Estimates, from a fitted model

# ML-estimated compression modulus [GPa]; ML-estimated Debye temperature θ_D [kelvin]; ML-estimated atomic volume [Å³ per atom]; ML-estimated heat of formation [eV/at.]
Ca$_2$NiAg$_2$(SeO)$_2$: 66, 231, 16.80, -1.47
Cu$_2$F$_3$O$_3$: 38.1, 347, 11.57, -0.94
Nb4MnC6ClO: 150, 475, 12.30, -0.71
Ba(PF$_6$)F: 40.1, 294, 13.82, -3.38
PtAu: 227, 209, 15.83, 0.03
ZnDyN7Si4: 199, 697, 10.93, -1.32
Ag$_2$Te$_4$O$_{11}$: 79, 302, 13.27, -0.97
La$_5$Ba$_2$: 17.0, 128, 44.9, -0.02